Estimated by a model fitted to DFT

Compound  Symmetry  System  Functional  Result
diamond-cubic germanium  #227  complex formed by a substitutional B dopant and a Cr interstitial defect  ML-estimated HSE  binding energy (positive if they attract) (between neutral defects) 1.15 eV
IGZO  #10  complex formed by a Ba-on-In substitution and a Be-on-In substitution, ordered arrangement of the alloy atoms  surrogate HSE  binding energy (positive if they attract) (Ba_In(-1) + Be_In(-1) → Ba_In–Be_In(-2)) 0.19 eV
tungstenite (tungsten disulfide)  #194  complex formed by a Ge-on-W substitution and a S vacancy  ML-HSE  binding energy (positive if they attract) (Ge_W(0) + v_S(0) → Ge_W–v_S(0)) 0.58 eV
rutile germanium dioxide  -  complex formed by an Al-on-Ge substitution and a Ta-on-Ge substitution  ML-HSE  binding energy (positive if they attract) (Al_Ge(-1) + Ta_Ge(+1) → Al_Ge–Ta_Ge(0)) 0.49 eV
HfSiO4  I41/amd  Be on Si's site next to a vacancy of Si  ML-HSE  binding energy (positive if they attract) (Be_Si(-1) + v_Si(0) → Be_Si–v_Si(-1)) 0.89 eV
silicon-I  -  complex formed by a substitutional Sc dopant and a Na interstitial defect  ML-estimated HSE  binding energy (positive if they attract) (Fermi level at the conduction band's bottom) 0.71 eV
monoclinic ZrO2  P21/c  Sc on Zr's site next to interstitial O  estimated HSE  binding energy (positive if they attract) (Fermi level at the conduction band's bottom) -0.22 eV
cuprous oxide  #224  complex formed by a S-on-O substitution and an Y-on-Cu substitution  ML-estimated HSE  binding energy (positive if they attract) (S_O(0) + Y_Cu(0) → S_O–Y_Cu(0)) 0.04 eV
baddeleyite-type hafnium oxide  -  complex formed by a P-on-O substitution and a H interstitial defect  ML-HSE  binding energy (positive if they attract) (P_O(+1) + H_i(+1) → P_O–H_i(+2)) 0.74 eV
4H-SiC  P63mc  Pt on Si's site next to interstitial C  ML-HSE  binding energy (positive if they attract) (Pt_Si(-1) + C_i(+1) → Pt_Si–C_i(0)) 2.61 eV
rhombohedral lanthanum aluminate  -  complex formed by a Ba-on-Al substitution and a Si-on-Al substitution  ML-predicted HSE  binding energy (positive if they attract) (Ba_Al(+1) + Si_Al(+1) → Ba_Al–Si_Al(+2)) 0.3 eV
β-gallium oxide  -  complex formed by a Mg-on-Ga substitution and a Co interstitial defect  ML-estimated HSE  binding energy (positive if they attract) (Mg_Ga(-1) + Co_i(+1) → Mg_Ga–Co_i(0)) 0.62 eV